{"compound": "Sr(001) on a NiGe(210) substrate", "method": "ML-r²SCAN+rVV10", "remark": "this method failed a lab check", "work of separation [J/m²]": 1.97}
{"compound": "Cu(001) on a Pd-terminated PdCoO2(0001) substrate", "method": "ML-r²SCAN+rVV10", "remark": "this method failed a lab check", "work of separation [J/m²]": 4.20}
{"compound": "AgMg(110) on a NaF(110) substrate", "method": "ML-r²SCAN+rVV10", "remark": "this method failed a lab check", "work of separation [J/m²]": 0.74}
{"compound": "Sn(100) on a SnO2(101) substrate", "method": "ML-r²SCAN+rVV10", "remark": "this method failed a lab check", "work of separation [J/m²]": 1.25}
{"compound": "Au(111) on a C-terminated Ti3AlC(001) substrate", "method": "ML-r²SCAN+rVV10", "remark": "this method failed a lab check", "work of separation [J/m²]": 2.86}
{"compound": "Al(001) on a SrSnO3(001) substrate", "method": "ML-r²SCAN+rVV10", "remark": "this method failed a lab check", "work of separation [J/m²]": 2.29}
{"compound": "CuAu(101) on a MgF2(101) substrate", "method": "ML-r²SCAN+rVV10", "remark": "this method failed a lab check", "work of separation [J/m²]": 0.48}
{"compound": "Pd(001) on HfN(001) (rock salt structure)", "method": "ML-r²SCAN+rVV10", "remark": "this method failed a lab check", "work of separation [J/m²]": 4.09}
{"compound": "CuPd(110) on a zinc blende-type SiC(110) substrate", "method": "ML-r²SCAN+rVV10", "remark": "this method failed a lab check", "work of separation [J/m²]": 3.21}
{"compound": "CuAu(101) on an Y2SiO5(001) substrate", "method": "ML-r²SCAN+rVV10", "remark": "this method failed a lab check", "work of separation [J/m²]": 0.89}
{"compound": "Nb(110) on a rutile-type GeO2(101) substrate", "method": "ML-r²SCAN+rVV10", "remark": "this method failed a lab check", "work of separation [J/m²]": 3.98}
{"compound": "Os(0001) on a Sr-terminated SrSnO3(010) substrate", "method": "ML-r²SCAN+rVV10", "remark": "this method failed a lab check", "work of separation [J/m²]": 0.91}
{"compound": "CuZn(110) on a Nb2C(0001) substrate", "method": "ML-r²SCAN+rVV10", "remark": "this method failed a lab check", "work of separation [J/m²]": 4.04}
{"compound": "Ag(111) on CaWO4(001) (scheelite structure)", "method": "ML-r²SCAN+rVV10", "remark": "this method failed a lab check", "work of separation [J/m²]": 0.45}
{"compound": "Pt(001) on a NbB(010) substrate", "method": "ML-r²SCAN+rVV10", "remark": "this method failed a lab check", "work of separation [J/m²]": 5.48}
{"compound": "Ni(111) on a MoO3(100) substrate", "method": "ML-r²SCAN+rVV10", "remark": "this method failed a lab check", "work of separation [J/m²]": 1.09}